Compound & Space group & Functional & Excess of the least direct gap over the band gap by DD-r2SCANH [eV] \\
\hline
BaAgP & #194 & ML-DD-r2SCANH with spin-orbit coupling & 0.39 \\
Cs3Rb9Re4H32 & Pnma & ML-DD-r2SCANH with spin-orbit coupling & 0.02 \\